P on O's site in Pb4Zr3TiO12 (P1) (in the growth that favours it most) was studied in ML-r2SCAN with HSE06 band edges (remark: further charges may be stable), where its formation energy (EF = Eg/2) equals 4.2 eV.

Interstitial Al in La2O3 (P-3m1) was studied in an ML model of the study of a defect (r2SCAN, against HSE06's band edges) (remark: further charges may be stable), where its E_form (mid-gap Fermi level, growth conditions favoring the defect) equals -0.3 eV.

A fluorine atom occupying a tellurium lattice site in Bi2TeS2 (R3m, no. 160) (in the growth regime where the defect forms most readily) was studied in ML-r2SCAN+rVV10 with HSE06 band edges (remark: further charges may be stable), where its formation energy (EF = Eg/2) equals 0.4 eV.

Within ML-r2SCAN with HSE06 band edges, a nitrogen atom occupying a sulfur lattice site in Ca2P2S6 (P21/c, no. 14) (in the growth regime where the defect forms most readily) (remark: further charges may be stable) is found to have a formation energy (EF = Eg/2) of 1.5 eV.

A calcium atom occupying a potassium lattice site in Cu4KAsS4 (P21, no. 4) (in the growth regime where the defect forms most readily) was studied in ML-r2SCAN with HSE06 band edges (remark: further charges may be stable), where its formation energy (EF = Eg/2) equals 1.1 eV.

Mg on Sm's site in Sm2O3 (P-3m1) (in the growth that favours it most) was studied in ML-r2SCAN with HSE06 band edges (remark: further charges may be stable), where its formation energy (EF = Eg/2) equals 0.2 eV.

A chlorine atom occupying a selenium lattice site in W9Se6S11 (C2/m, no. 12) (in the growth regime where the defect forms most readily) was studied in ML-r2SCAN+rVV10 with HSE06 band edges (remark: further charges may be stable), where its formation energy (EF = Eg/2) equals 0.8 eV.

Within an ML model of the study of a defect (r2SCAN+rVV10, against HSE06's band edges, with one trapped carrier's self-interaction removed), an iridium atom occupying a sulfur lattice site in InCu2BS4 (I-4, no. 82) (remark: further charges may be stable) is found to have an E_form (mid-gap Fermi level, growth conditions favoring the defect) of 3.1 eV.